Estimated by a model fitted to DFT

| Formula | Theory | Remark | Work of separation [J/m²] |
|---|---|---|---|
| I4/mcm V$_{5}$Si$_{3}$(100) on top of Fm$\bar{3}$m Co(100) | ML-estimated r²SCAN+rVV10 | - | 4.62 |
| C2/m Ti8Se3(001) on Fm-3m ThO2(110) | ML-estimated r²SCAN+rVV10 | this method failed a lab check: work of separation | 1.26 |
| Pnma PtGe(101) on top of Fm$\bar{3}$m LaH$_{2}$(110) | ML-estimated r²SCAN+rVV10 | - | 1.84 |
| Pm$\bar{3}$m RuAl(110) on top of Pm$\bar{3}$m TbMg(110) | ML-estimated r²SCAN+rVV10 | - | 3.1 |
| Immm Nb$_{3}$B$_{4}$(001) on top of Fm$\bar{3}$m NiSi$_{2}$(111) | ML-estimated r²SCAN+rVV10 | - | 3.97 |
| P4$_{2}$/nmc Zn$_{3}$P$_{2}$(001) on top of P$\bar{4}$m2 InGaP$_{2}$(001) [zincblende (100)] | ML-estimated r²SCAN+rVV10 | - | 1.13 |
| Fm$\bar{3}$m LaMg$_{3}$(100) on top of F$\bar{4}$3m BeSe(100) | ML-estimated r²SCAN+rVV10 | this method failed a lab check: work of separation | 1.39 |
| Pnma Ru2Si(100) on P2/c LuTaO4(11-1) | ML-estimated r²SCAN+rVV10 | this method failed a lab check: work of separation | 1.43 |
| I4mm BaSrTi2O6(100) [perovskite (110)] on P21/c Ca3WO6(10-1) | ML-estimated r²SCAN+rVV10 | - | 1.61 |
| P63/mcm Zr5Si3(10-10) on I4/mcm Mo5Si3(110) | ML-estimated r²SCAN+rVV10 | - | 3.98 |
| Cmmm BiTi$_{8}$O$_{7}$(010) on top of Fm$\bar{3}$m Co$_{2}$MnGe(110) | ML-estimated r²SCAN+rVV10 | - | 2.5 |
| P4/mmm TiAl(110) on top of P6$_{3}$/mmc Co(0001) | ML-estimated r²SCAN+rVV10 | - | 4.1 |